Learned estimates of DFT results for possibly hypothetical materials

When Ba2PtZn3Ge4 in P-4m2 is calculated with ML-DFT-r2SCAN (remark: probably metallic, and in good metals electrons carry most of the heat), the minimum lattice thermal conductivity is 0.566 W/(m K).